Machine-learning estimates, not calculations

wurtzite GaN, Li_Ga-Sr_Ga complex by ML-estimated HSE06 → binding energy of the complex formed via Li_Ga(-2) + Sr_Ga(-1) → Li_Ga–Sr_Ga(-3) -0.73 eV
diamond-cubic Ge (Fd-3m), O occupying one Ge site paired with Mg at a site normally held by Ge at nearest-neighbour distance by ML-HSE06 → binding energy, neutral complex from neutral partners 2.99 eV
bixbyite In2O3 (Ia-3), Re on In's site next to interstitial vanadium (V, which isn't a vacancy) by ML-HSE06 → association energy (energy cost of separating the pair) for EF at the CBM 0.76 eV
CuAu-type InGaAs2, F_i defect adjacent to one Cu atom in place of a host In atom, an ordered alloy by estimated HSE06 → binding energy (positive if they attract) (Cu_In(-1) + F_i(+1) → Cu_In–F_i(0)) 0.68 eV
tetragonal rutile SnO2, single F interstitial immediately neighbouring Cd substituting for Sn by ML-predicted HSE06 → binding energy in the neutral charge state 0.77 eV
c-BN, Be on B's site next to interstitial O by ML-estimated HSE06 → binding energy associated with Be_B(-1) + O_i(0) → Be_B–O_i(-1) 0.42 eV
tungstenite (WS2) (P63/mmc), beryllium on the tungsten site next to indium replacing a tungsten atom by ML-estimated HSE06 → pair binding energy (Be_W(0) + In_W(-1) → Be_W–In_W(-1)) 0.7 eV
HfZrO4 (Pc), nearest-neighbor pair of substitutional Na on the Hf sublattice and a Mg atom occupying a Hf site, an ordered alloy by ML-HSE06 → binding energy for all-neutral constituents 1.47 eV
orthorhombic Si2N2O, Nb atom occupying a Si site beside a C_N substitution by estimated HSE06 → energy lowering upon pairing, C_N(-1) + Nb_Si(-1) → C_N–Nb_Si(-2) -0.92 eV
4H-SiC (P63mc), hydrogen atom at an interstitial site beside bromine in place of one silicon atom by ML-predicted HSE06 → E_B (neutral) 2.45 eV
bulk 2H-MoS2, vacancy on the S site next to a Be atom at an interstitial site by ML-estimated HSE06 → binding energy of the neutral pair 2.86 eV
zinc-blende SiGe, substitutional Mg on the Si site as a nearest neighbour of B at a site normally held by Ge, an ordered alloy by ML-HSE06 → pair binding energy (B_Ge(-1) + Mg_Si(-2) → B_Ge–Mg_Si(-3)) -0.54 eV
monoclinic HfO2, nearest-neighbour configuration of N on the O sublattice and one Cu atom in place of a host Hf atom by ML-HSE06 → defect-pair binding energy for Cu_Hf(-1) + N_O(-1) → Cu_Hf–N_O(-2) 0.83 eV
alpha-quartz SiO2, one Ag atom in place of a host Si atom and a single Zr atom replacing Si on neighbouring sites by surrogate HSE06 → binding energy (positive if they attract) (Ag_Si(-1) + Zr_Si(0) → Ag_Si–Zr_Si(-1)) 0.92 eV
zinc-blende InP (F-43m), substitutional Cl on the P sublattice beside As replacing an In atom by estimated HSE06 → binding energy of the pair in charge state +2 1.16 eV
C (Fd-3m), Mg on C's site next to interstitial Mn by ML-predicted HSE06 → charge-neutral pair binding energy 6.69 eV
w-AlN, interstitial K atom and the B_Al substitutional defect side by side by estimated HSE06 → binding energy associated with B_Al(0) + K_i(+1) → B_Al–K_i(+1) 0.49 eV
wurtzite ZnO, 1NN complex of one Nb atom in place of a host Zn atom with the Sc-on-Zn substitution by ML-HSE06 → binding energy evaluated at mid-gap -1.07 eV
sapphire (Al2O3), zinc substituting for aluminum beside sulfur at an oxygen site by ML-HSE06 → binding energy (attraction positive) for S_O(+2) + Zn_Al(-1) → S_O–Zn_Al(+1) 1.58 eV
β-Si3N4, first-neighbour pair formed by the V_Si defect and K at an interstitial site by ML-estimated HSE06 → binding energy of the pair in charge state -3 4.72 eV
litharge-type SnO, extra, interstitial C atom beside a F_O substitution by ML-predicted HSE06 → E_B (neutral) 0.29 eV
zinc-blende AlAs, I on As's site next to Sn on Al's site by ML-predicted HSE06 → pair binding energy for a Fermi level at mid-gap -0.96 eV
HfSiO4 (I41/amd), C on O's site next to Zn on Hf's site by ML-HSE06 → pair binding energy at total charge +2 4.79 eV
monoclinic Ga2O3, complex of Al replacing Ga and vanadium at an interstitial site by ML-DFT-HSE06 → binding energy E_b for neutral pair from neutral constituents (> 0 is attractive) 0.02 eV